Estimated by a model fitted to DFT

At the ML-r²SCAN+rVV10 level, LaCuOS(001) with a TbHg(100) overlayer (remark: this method failed a lab check: work of separation) shows a work per unit area to separate the interface into two free surfaces of 2.63 J/m^2.

According to ML-r²SCAN+rVV10, I4/mmm In(101) on F-43m NbFeSb(110) (remark: this method failed a lab check: work of separation) has a work per unit area to separate the interface into two free surfaces of 1.86 J/m^2.

At the ML-r²SCAN+rVV10 level, MnPt(001) with a CoSi(100) overlayer shows a work per unit area to separate the interface into two free surfaces of 3.58 J/m^2.

At the ML-r²SCAN+rVV10 level, Fd-3m PrPt2(111) on P-3m1 CaMg2As2(0001) (remark: this method failed a lab check: work of separation) shows a work per unit area to separate the interface into two free surfaces of 1.77 J/m^2.

According to ML-r²SCAN+rVV10, Pm-3m TaIr3(100) on P6322 Ni3N(0001) has a work per unit area to separate the interface into two free surfaces of 5.52 J/m^2.

At the ML-r²SCAN+rVV10 level, Bi2Al4O9(100) with an AgScO2(0001) overlayer shows a work per unit area to separate the interface into two free surfaces of 1.55 J/m^2.

At the ML-r²SCAN+rVV10 level, Fm-3m LaSe(100) on Fm-3m NaI(100) (remark: this method failed a lab check: work of separation) shows a work per unit area to separate the interface into two free surfaces of 0.78 J/m^2.

According to ML-r²SCAN+rVV10, ScGe(001) with a Nb5Te4(110) overlayer has a work per unit area to separate the interface into two free surfaces of 1.1 J/m^2.

According to ML-r²SCAN+rVV10, PrH2(111) with a FeCo(110) overlayer has a work per unit area to separate the interface into two free surfaces of 2.68 J/m^2.

According to ML-r²SCAN+rVV10, Li(110) with a Ti(10-10) overlayer has a work per unit area to separate the interface into two free surfaces of 1.9 J/m^2.

At the ML-r²SCAN+rVV10 level, LaZn(100) with a Nb(110) overlayer shows a work per unit area to separate the interface into two free surfaces of 3.08 J/m^2.

At the ML-r²SCAN+rVV10 level, BaHfN2(001) with a HfN(100) overlayer (remark: this method failed a lab check: work of separation) shows a work per unit area to separate the interface into two free surfaces of 0.83 J/m^2.